Predictions of a model fitted to DFT for possibly hypothetical materials

ML-r2SCAN meta-GGA run on tantalum tungsten silicide TaWSi (space group Pnma) finished: reflectance (650 nm) = 53.9 %